ML estimates for real and hypothetical materials (not simulated directly)

Y2Se2S in Cmcm / ML-r²SCAN+rVV10 shifted to the HSE06 gap / photovoltaic efficiency limit of a 0.5 μm film from direct optical transitions: 9.8 %
La3OC in R-3 / ML-r2SCAN / isochoric specific heat capacity (298 K): 0.253 kJ/(kg K)
B5 H8 N2 O3 in P21, monoclinic / ML-r²SCAN+rVV10 shifted to the HSE06 gap / direct-transition absorption onset at α = 1 × 10⁴ cm⁻¹: 7.06 eV
LiCoNi2 in Fm-3m / ML-r2SCAN / ε2^inter(1 eV): 33.9
LaOsSi4Ge2 in Immm / ML-r2SCAN / lowest of the three principal unscreened plasma energies: 2.52 eV
CuSn(NbO4)2 in P21/m / ML-r2SCAN / 44 component of the elastic stiffness tensor in Voigt notation: 67.5 GPa
Mn4HfGe15 in R-3m / ML-r2SCAN / ρλ product along the least favorable axis: 38.6 ×10⁻¹⁶ Ω m²
tellurium disulfide in P2, monoclinic / ML-r²SCAN+rVV10 shifted to the HSE06 gap / refractive index n (λ → ∞): 2.90